Mg3MoZr12 in P4/mmm, tetragonal by ML-r2SCAN -> reflectivity at 550 nm 57.8 %
Zn7Cu2Pd2Rh3 in P4/mmm by ML-r2SCAN -> reflectivity at 550 nm 57.4 %
LiB6C8N6 in Pmm2, orthorhombic by ML-r2SCAN -> reflectivity at 550 nm 12.4 %
Pd3Pb2Co in Cmmm, orthorhombic by ML-r2SCAN -> reflectivity at 550 nm 60.5 %
Bi6SiS4 in Cmcm, orthorhombic by ML-r2SCAN -> reflectivity at 550 nm 47.3 %
TiMn2Ga8Sn in Pmma by ML-r2SCAN -> reflectivity at 550 nm 60.9 %
Ba2PdAu3Sb4 in P-4m2, tetragonal by ML-r2SCAN+rVV10 -> reflectivity at 550 nm 45.9 %
LaNi4In2 in P4_2/mnm, tetragonal by ML-r2SCAN -> reflectivity at 550 nm 56.1 %
MnAl6Fe3Si5Ni6 in P-6, hexagonal by ML-r2SCAN -> reflectivity at 550 nm 48.9 %
AuAg5Ga2 in Cm, monoclinic by ML-r2SCAN -> reflectivity at 550 nm 73.9 %
YZrAg6 in Pmm2 by ML-r2SCAN -> reflectivity at 550 nm 52.2 %
Sn7Zn in Fm-3m, cubic by ML-r2SCAN -> reflectivity at 550 nm 86.1 %
CdNi2Sn in P-1 by ML-r2SCAN -> reflectivity at 550 nm 47.1 %
Y6Sc2Al5Fe6Ag5 in P3m1, trigonal by ML-r2SCAN -> reflectivity at 550 nm 52.5 %
Rh4Pd in Immm, orthorhombic by ML-r2SCAN -> reflectivity at 550 nm 81.7 %
Y6CoNi in P2_12_12, orthorhombic by ML-r2SCAN -> reflectivity at 550 nm 53.4 %
Nd5Co19B6 in P6/mmm, hexagonal by ML-r2SCAN -> reflectivity at 550 nm 56.0 %
Y4MgTi2Au in P4/mmm, tetragonal by ML-r2SCAN -> reflectivity at 550 nm 52.3 %
Ba3Os in Pnma by ML-r2SCAN -> reflectivity at 550 nm 47.2 %
Hf2Ta4PdSb3 in P-4m2, tetragonal by ML-r2SCAN -> reflectivity at 550 nm 50.8 %
Nb3V3CoAg in P-1, triclinic by ML-r2SCAN -> reflectivity at 550 nm 60.3 %
Sr5Zn2Sn5 in C2/m, monoclinic by ML-r2SCAN -> reflectivity at 550 nm 48.8 %
Dy2CuNi2Sn6 in P4/nmm, tetragonal by ML-r2SCAN -> reflectivity at 550 nm 57.1 %
Y2Rh3Si in P6_3/mmc, hexagonal by ML-r2SCAN -> reflectivity at 550 nm 56.4 %
TiCo6As4 in P-6m2 by ML-r2SCAN -> reflectivity at 550 nm 51.6 %
Ge3InN in Pm-3m, cubic by ML-r2SCAN -> reflectivity at 550 nm 53.0 %
Mg2HfGe9 in P4/mmm, tetragonal by ML-r2SCAN -> reflectivity at 550 nm 76.6 %
Os2FeSc in Fm-3m by ML-r2SCAN -> reflectivity at 550 nm 59.2 %
ScTcAl in P4/mmm by ML-r2SCAN -> reflectivity at 550 nm 50.9 %
Y2Au4ZnIn in P4/mmm, tetragonal by ML-r2SCAN -> reflectivity at 550 nm 68.4 %
LaRh3NiB in Cmcm, orthorhombic by ML-r2SCAN -> reflectivity at 550 nm 57.1 %
Mn6Nb6Co14NiSn3 in I-42m, tetragonal by ML-r2SCAN -> reflectivity at 550 nm 54.6 %